A fitted model's guesses (not calculations):

When amorphous Sb28Te35Se37 is calculated with ML-r²SCAN+rVV10 (remark: a learned potential made the glass), the dens. is 5.49 g/cm³.
We ran ML-r²SCAN on a learned potential's paths on O_i migration in Ca4In2O (I41/amd) (path: the easiest) and found that its migration energy ΔEm is 1.03 eV.
When the KNb0.75Sb0.25O3–Ba0.5Ca0.5TiO3 heterointerface (substrate: Ba0.5Sr0.5Sn0.5Ge0.5O3(001)) is calculated with an ML model of a dielectric-dependent hybrid + SOC (remark: this method failed a lab check), the CBM of Ba0.5Ca0.5TiO3 relative to KNb0.75Sb0.25O3 is 0.50 eV.
We ran ML-r²SCAN+rVV10 on C14H10O6S (P21/m) and found that its average electron effective mass is 5.4 mₑ.